Learned estimates of DFT results (not first-principles results):

- ScLaO3 [P63/mmc], neutral Sc vacancy, Sc-rich: ML-r2SCAN formation energy 13.20 eV
- amorphous SiO2/HfO2 with an oxide layer of 75% Ga and 25% Nb: ML-r2SCAN (remark: a learned potential made the glass; this method failed a lab check; the HfO2 is largely crystalline) threshold shift 0.090 V